monoclinic Nb<sub>3</sub>Se (P2/m) was studied in ML-r²SCAN, where its estimated SOC-corrected band gap equals 0.0 eV.

Within ML-r2SCAN+rVV10, Tl2MgI2F2 (C2/m) is found to have an estimated SOC-corrected band gap of 2.6 eV.

tetragonal Y<sub>2</sub>MoO<sub>6</sub> (P4<sub>2</sub>/mnm) was studied in ML-HSE06, where its estimated SOC-corrected band gap equals 3.2 eV.

Within ML-HSE06, monoclinic KSbAs<sub>2</sub>O<sub>6</sub> (P2<sub>1</sub>) is found to have an estimated SOC-corrected band gap of 4.7 eV.